Learned estimates of DFT results for known or invented materials.

We ran ML-DFT-r2SCAN on monoclinic ScBO$_{3}$ (space group C2/c, no. 15) (temperature: 300) and found that its Tr(κ$_{L}$)/3 of the isotopically pure material at 300 K (BTE, r2SCAN functional) is 11.6 W/m·K.

We ran ML-r2SCANh on triclinic K$_{2}$Li$_{6}$CeO$_{6}$ (space group P$\bar{1}$, no. 2) and found that its static dielectric constant κ is 11.2.

When BO$_{0.91}$N$_{0.39}$/4H-SiC is calculated with ML-r2SCAN with hybrid band edges (remark: a learned potential made the glass; this method failed a lab check), the electron barrier from 4H-SiC into B$_{1}$O$_{0.91}$N$_{0.39}$ is 3.44 eV.

When Sb on Te's site in TeO3 (space group P21/c) is calculated with an ML model of the study of a defect (r2SCAN, against HSE06's band edges) (remark: further charges may be stable), the E$_{form}$ (mid-gap Fermi level, growth conditions favoring the defect) is 1.50 eV.

We ran ML-r2SCAN+rVV10 on Ba4As2ICl (space group P2/m) (at 300 K) and found that its isotopically pure lattice thermal conductivity is 1.57 W/m·K.

We ran ML-DFT-r2SCAN on tetragonal LaScAg$_{2}$Mo$_{4}$O$_{16}$ (space group I4$_{1}$md, no. 109) and found that its static dielectric constant κ is 13.7.

When the Zn$_{0.1875}$Cd$_{0.8125}$Se/In$_{0.9375}$Al$_{0.0625}$As$_{0.3125}$P$_{0.6875}$ heterojunction, pseudomorphic on AlAs$_{0.25}$Sb$_{0.75}$(001) is calculated with ML-HSE06 with spin–orbit coupling (remark: this method failed a lab check), the hole barrier from Zn$_{0.1875}$Cd$_{0.8125}$Se into In$_{0.9375}$Al$_{0.0625}$As$_{0.3125}$P$_{0.6875}$ is -0.56 eV.

We ran ML-DFT-r2SCAN on a (30$\bar{3}$1)-oriented hexagonal MgCu$_{2}$Ga$_{3}$ surface (space group P6/mmm, no. 191) and found that its electron work function is 4.23 eV.

When Mn2Cu2Bi3O12 (space group P21/c) is calculated with ML-DFT-r2SCAN, the estimated electronic band gap is 0.04 eV.

We ran ML-r2SCAN+rVV10 on a-Mg$_{91}$H$_{9}$ (mass density 2.354 g cm⁻³) (remark: a learned potential made the glass) and found that its energy of formation ΔE$_{f}$ is 0.13 eV atom⁻¹.

When AgNbO3/BiAl0.25Sc0.75O3 on NaSbO3(001) is calculated with an ML model of a dielectric-dependent hybrid with spin–orbit coupling (remark: this method failed a lab check), the hole barrier from AgNbO$_{3}$ into BiAl$_{0.25}$Sc$_{0.75}$O$_{3}$ is 0.03 eV.

When Ho3P2S (space group Immm) is calculated with ML-DFT-r2SCAN, the ΔH$_{f}$ is -2.10 eV atom⁻¹.

When a-Si$_{0.64}$Sr$_{0.36}$O$_{0.907}$N$_{0.489}$ is calculated with ML-DFT-r2SCAN (remark: a learned potential made the glass), the per-atom formation energy is -2.40 eV atom⁻¹.

We ran ML-DFT-HSE06 on orthorhombic RaCaFe$_{2}$As$_{2}$H$_{2}$ (space group Pmma, no. 51) and found that its estimated electronic band gap is 1.06 eV.

We ran ML-r2SCAN+rVV10 with HSE06 band edges on a film of orthorhombic NaAlF$_{4}$(010) on cubic SnSe(110) and found that its hole barrier from NaAlF$_{4}$ into SnSe is -5.74 eV.

When C on N's site in Ga3AlN4 (space group Cm) is calculated with ML-r2SCAN with HSE06 band edges (remark: further charges may be stable), the acceptor ionization energy (0/-1) is 1.10 eV.

We ran ML-DFT-PBEsol on Ba2Sr5 (space group C2/c) and found that its bulk resistivity at room temperature is 69 μΩ-cm.

When amorphous 43.4La$_{2}$O$_{3}$·20.5Al$_{2}$O$_{3}$·24.6SiO$_{2}$·11.5TiO$_{2}$ is calculated with an ML model of a learned potential, the mass density ρ$_{m}$ is 4.90 g cm⁻³.

When monoclinic CaNb$_{3}$Ir$_{8}$ (space group Cm, no. 8) is calculated with ML-DFT-r2SCAN, the plasma frequency ω$_{p}$ is 2.85 eV.

When Pb(111) on CeO2(110) (fluorite structure) is calculated with ML-r2SCAN+rVV10 with HSE06 band edges, the Schottky barrier Φ$_{n}$ is 0.94 eV.

We ran ML-DFT-r2SCAN on a-As$_{42}$Te$_{9}$Se$_{49}$ (remark: a learned potential made the glass) and found that its static dielectric constant ε$_{0}$ is 13.1.

We ran ML-DFT-r2SCAN on trigonal Mn$_{3}$V$_{2}$Fe$_{5}$B$_{7}$ (space group P$\bar{3}$m1, no. 164) and found that its estimated electronic band gap is 0.00 eV.

We ran ML-r2SCAN+rVV10 with HSE06 band edges on the Al(111)/1L Bi$_{2}$Se$_{3}$ contact (remark: this method failed a lab check) and found that its Schottky barrier Φ$_{n}$ is -0.86 eV.

When Os(0001) on a LaAlO$_{3}$(10$\bar{1}$0) (rhombohedral perovskite structure) substrate is calculated with ML-r2SCAN+rVV10 with HSE06 band edges, the Schottky barrier Φ$_{n}$ is 2.25 eV.

When a S substitutional on Se (S$_\text{Se}$) in monoclinic LiSbSe$_{2}$ (space group Cc, no. 9) is calculated with ML-r2SCAN with HSE06 band edges (remark: further charges may be stable), the acceptor ionization energy (0/-1) is 1.32 eV.

When rhombohedral LiGdS$_{2}$ (space group R$\bar{3}$m, no. 166) is calculated with ML-DFT-r2SCAN, the static dielectric constant κ is 20.6.

When triclinic B$_{5}$H$_{4}$O$_{2}$N$_{4}$ (space group P$\bar{1}$, no. 2) is calculated with ML-DFT-HSE06, the estimated electronic band gap is 5.63 eV.

When Sr2ZrNiO6 (space group I4/m) is calculated with ML-GW (G0W0@r2SCAN), the estimated electronic band gap is 2.23 eV.

When Sr(001) on a Ta$_{2}$B(101) (CuAl2 structure) substrate is calculated with ML-r2SCAN+rVV10 (remark: this method failed a lab check), the work of interfacial separation per unit area is 1.88 J m-2.

When monoclinic Li$_{2}$MgUS$_{4}$ (space group P2/m, no. 10) is calculated with ML-DFT-r2SCAN, the incompressibility is 51.3 GPa.

When trigonal SbAcPdO$_{6}$ (space group P312, no. 149) is calculated with ML-DFT-r2SCAN, the estimated electronic band gap is 2.16 eV.

When a (11$\bar{2}$)-oriented monoclinic Ce$_{2}$Hf$_{5}$N$_{9}$ surface (space group C2/m, no. 12) is calculated with ML-DFT-r2SCAN, the E$_{surf}$ is 1.36 J m-2.